Estimated by a model fitted to DFT

At the surrogate HSE level, the (K_i + K_i) complex in HfO2 (space group Pca21, No. 29) (remark: shallow levels aren't counted) shows an acceptor ionization energy (0/-) of 5.83 eV.